Estimates for ideal, clean interfaces

{"formula": "hexagonal MoP(0001)/cubic Ta(111) junction", "xc": "surrogate r2SCAN+rVV10", "W_sep [J/m2]": 4.75}
{"formula": "P21/c Pt5Se4(001) on R3m Ga3PO7(11-20)", "xc": "surrogate r2SCAN+rVV10", "remark": "this method failed a lab check: work of separation", "W_sep [J/m2]": 0.97}
{"formula": "monoclinic Pt3Si(10-1)/hexagonal Nb4AlC3(0001) junction", "xc": "surrogate r2SCAN+rVV10", "W_sep [J/m2]": 4.48}
{"formula": "rhombohedral NdAlO3(01-12)/orthorhombic ZrO2(100) junction", "xc": "surrogate r2SCAN+rVV10", "W_sep [J/m2]": 2.49}
{"formula": "hexagonal NbN(10-12)/cubic LiGa(110) junction", "xc": "surrogate r2SCAN+rVV10", "W_sep [J/m2]": 3}
{"formula": "P-3m1 Hf2N2S(0001) on Cmcm CaSO4(001)", "xc": "surrogate r2SCAN+rVV10", "W_sep [J/m2]": 0.63}
{"formula": "P63/mcm Ta5N6(0001) on P-31m Ta2N(0001)", "xc": "surrogate r2SCAN+rVV10", "W_sep [J/m2]": 3.35}
{"formula": "cubic LaCd(111)/cubic Na2S(111) junction", "xc": "surrogate r2SCAN+rVV10", "remark": "this method failed a lab check: work of separation", "W_sep [J/m2]": 0.67}
{"formula": "P-31m Ta2N(0001) on Pm-3m TiRe(111)", "xc": "surrogate r2SCAN+rVV10", "W_sep [J/m2]": 5.63}
{"formula": "hexagonal Hf(0001)/tetragonal BaTiO3(100) junction", "xc": "surrogate r2SCAN+rVV10", "remark": "this method failed a lab check: work of separation", "W_sep [J/m2]": 3.13}
{"formula": "cubic NaCl(100)/tetragonal LaCuOS(101) junction", "xc": "surrogate r2SCAN+rVV10", "W_sep [J/m2]": 0.51}
{"formula": "cubic HfMo2(100)/cubic Ca(100) junction", "xc": "surrogate r2SCAN+rVV10", "W_sep [J/m2]": 2.61}
{"formula": "cubic ZrB12(111)/cubic ThTe(111) junction", "xc": "surrogate r2SCAN+rVV10", "W_sep [J/m2]": 4.08}
{"formula": "tetragonal InGaSb2(112) [zincblende (110)]/tetragonal CdZnTe2(100) [zincblende (110)] junction", "xc": "surrogate r2SCAN+rVV10", "W_sep [J/m2]": 0.93}
{"formula": "I-42d CdSnP2(101) on P42/mnm CoF2(101)", "xc": "surrogate r2SCAN+rVV10", "W_sep [J/m2]": 0.62}
{"formula": "tetragonal TaRu(111)/orthorhombic TiGe2(111) junction", "xc": "surrogate r2SCAN+rVV10", "W_sep [J/m2]": 3.86}